Machine-learning estimates, not calculations

Crystal	Method	Remark	Work of separation [J/m²]
V(110) on WO3(001) (monoclinic tungsten trioxide structure)	ML-r2SCAN+rVV10	this method failed a lab check: a work of adhesion's change between two substrates	3.12
LaB6(111) on a DyH2(111) substrate	ML-r2SCAN+rVV10	-	1.59
Sn(100) on a PdCoO2(0001) substrate	ML-r2SCAN+rVV10	-	3.82
Fe(110) on TiB(101) (FeB structure)	ML-r2SCAN+rVV10	this method has passed no lab check, and failed one on pairs that react	4.44
Ta2GaC(0001) on a rhombohedral Al2O3(01-12) substrate	ML-r2SCAN+rVV10	this method failed a lab check: work of separation	2.3
ferroelectric orthorhombic HfO2(100) on a SiO2(110) (I-42d) substrate	ML-r2SCAN+rVV10	-	2.97
V5Si3(100) on a NiF2(100) substrate	ML-r2SCAN+rVV10	this method failed a lab check: work of separation	1.45
Nb3Au(110) on a Nb3Te(100) substrate	ML-r2SCAN+rVV10	-	4.66
PtGe(001) on a HfMo2(100) substrate	ML-r2SCAN+rVV10	-	4.04
NiAl(110) on a SrIn2P2(0001) substrate	ML-r2SCAN+rVV10	this method failed a lab check: work of separation	2.05
V5Si3(100) on an orthorhombic CaSnO3(001) substrate	ML-r2SCAN+rVV10	this method failed a lab check: work of separation	3.34
Cmc21 Ag2GeS3(010) on Pnnm OsSb2(010)	ML-r2SCAN+rVV10	-	0.88